Estimates for ideal, clean interfaces

crystal	theory	remark	ideal work of separation (W<sub>sep</sub>) [J m⁻²]
Se (10-10) with a SrSn<sub>2</sub>As<sub>2</sub> (0001) overlayer	ML-predicted r²SCAN+rVV10	this method failed a lab check: work of separation	0.3